At the ML-r²SCAN level, the Hf15Zr2In18N (0001) surface in P63mc, no. 186 shows a surface energy of 1.31 J/m². According to an ML model of a dielectric-dependent hybrid+SOC, NaTa0.5Nb0.5O3/NaSbO3 on SrTiO3(001) (remark: this method failed a lab check) has a barrier height for holes going from NaTa0.5Nb0.5O3 to NaSbO3 of 0.54 eV. At the ML-r²SCAN level, Ba4GaTaO8 in P1, no. 1 shows a conduction-band effective mass of 0.95 m_0. According to ML-r²SCAN, La15ScO24 in C2, no. 5 has a formation energy from the elements of -3.71 eV atom⁻¹.